Learned estimates of DFT results.

[ML-r²SCAN with HSE06 band edges] Sc2TeS2 [Fddd], Te vacancy, in the growth that favours it most (remark: further charges may be stable): defect formation energy at mid-gap = 1.21 eV